crystal; symmetry; method; r2SCAN gap with the coupling [eV]
BaSr₁₂Mg₃Ge₇N₂₀; #70; ML-r²SCAN+SOC; 2.20
calcium titanium oxide Ca₂TiO₄; #12; ML-r²SCAN+SOC; 3.35
PbPdTeO₆; #149; ML-r²SCAN+SOC; 1.38
Sn2GeAs4; I-4; ML-r²SCAN+SOC; 0.38